rhombohedral Cs5AuBi2 (space group R-3m)
functional: ML-r2SCAN+rVV10
remark: without LO-TO splitting
maximum zone-center phonon frequency (no LO-TO splitting): 139 cm⁻¹

monoclinic LaBiZnFeO6 (space group Pc)
functional: ML-r2SCAN+U
remark: without LO-TO splitting
maximum zone-center phonon frequency (no LO-TO splitting): 594 cm⁻¹

orthorhombic Co2Si3O8 (space group Pmn2_1)
functional: ML-r²SCAN
remark: without LO-TO splitting
maximum zone-center phonon frequency (no LO-TO splitting): 1135 cm⁻¹

tetragonal Mg4Mn2Zn3Ge3Te12 (space group P4/nmm)
functional: ML-r2SCANh
remark: without LO-TO splitting
maximum zone-center phonon frequency (no LO-TO splitting): 264 cm⁻¹

Ca5In2Sb6 (space group Pbam)
functional: ML-r2SCAN+rVV10
remark: without LO-TO splitting
maximum zone-center phonon frequency (no LO-TO splitting): 225 cm⁻¹

KRbBi6I4O8 (space group Amm2)
functional: ML-r²SCAN
remark: without LO-TO splitting
maximum zone-center phonon frequency (no LO-TO splitting): 566 cm⁻¹

orthorhombic Co2FeTi2O8 (space group Cmcm)
functional: ML-r2SCAN+U
remark: without LO-TO splitting
maximum zone-center phonon frequency (no LO-TO splitting): 793 cm⁻¹

K2Se2O7 (space group P-1)
functional: ML-r²SCAN
remark: without LO-TO splitting
maximum zone-center phonon frequency (no LO-TO splitting): 961 cm⁻¹

CaRu2C2 (space group P4/nmm)
functional: ML-r²SCAN
remark: without LO-TO splitting
maximum zone-center phonon frequency (no LO-TO splitting): 836 cm⁻¹

tetragonal Li2MgSnS4 (space group I-4)
functional: ML-r²SCAN
remark: without LO-TO splitting
maximum zone-center phonon frequency (no LO-TO splitting): 395 cm⁻¹

rhombohedral LiZn4P3 (space group R-3m)
functional: ML-r²SCAN
remark: without LO-TO splitting
maximum zone-center phonon frequency (no LO-TO splitting): 353 cm⁻¹

monoclinic Nd17GdO24Cl6 (space group P2/m)
functional: ML-r²SCAN
remark: without LO-TO splitting
maximum zone-center phonon frequency (no LO-TO splitting): 606 cm⁻¹